Q: What does ML-r²SCAN with HSE06's shift give for amorphous Al$_{17.3}$Hf$_{13.6}$Si$_{10.3}$O$_{29.4}$N$_{29.4}$ (remark: a learned potential made the glass; this method failed a lab check)?
A: The estimated Tauc-plot optical bandgap is 4.0 eV.

Task: estimate the ML-r²SCAN with HSE06's shift result for amorphous Hf$_{26}$Zr$_{3.9}$W$_{2.6}$O$_{67.5}$ (remark: a learned potential made the glass; this method failed a lab check).
Answer: estimated Tauc-plot optical bandgap 4.4 eV